Surrogate-model predictions

With ML-HSE06, we obtain for interstitial H next to interstitial vanadium in Si (silicon) a binding energy E_b (Fermi level in the middle of the gap, positive if bound) of 1.48 eV.
Calculations on K on Al's site next to interstitial Cu in alpha-Al2O3 (space group R-3c) with ML-estimated HSE06 yield a neutral binding energy of 9.2 eV.
With surrogate HSE06, we obtain for Hf on O's site next to In on Hf's site in monoclinic HfO2 (remark: shallow levels aren't counted) a 0/-1 level, VBM-referenced of 4.1 eV.
Calculations on a nearest-neighbor pair of a H atom at an interstitial site and substitutional B on the Mo sublattice in molybdenite (MoS2) (space group P63/mmc) with ML-estimated HSE06 (remark: shallow levels aren't counted) yield an energy of the -1/-2 transition above the valence band top of 0.79 eV.